A fitted model's guesses for materials that may not exist:

We ran ML-r2SCAN+rVV10 on Tl(0001) on TiSi(001) (FeB structure) (remark: this method failed a lab check) and found that its work of separation is 1.27 J/m².
We ran ML-r2SCAN+rVV10 on Ir(111) on CoSi2(111) (fluorite structure) (remark: this method failed a lab check) and found that its work of separation is 4.34 J/m².
When Pd(001) on Li$_2$O(111) is calculated with ML-r2SCAN+rVV10 (remark: this method failed a lab check), the work of separation is 0.96 J/m².
We ran ML-r2SCAN+rVV10 on W(110) on OsO$_2$(110) (remark: this method failed a lab check) and found that its work of separation is 3.90 J/m².